Estimated by a model fitted to DFT

- tetragonal zirconia, Tiᵢ migration, q=+3: ML-predicted r²SCAN migration barrier 2.37 eV
- ZnSe (F-43m), Zr migration by the interstitial mechanism, zinc-blende, charge +4: ML-estimated HSE migration barrier 1.77 eV
- θ-alumina, Luᵢ migration, q=+3: ML-estimated HSE migration barrier 1.52 eV
- garnet YAG, Cᵢ migration, q=0: ML-predicted r²SCAN migration barrier 1.32 eV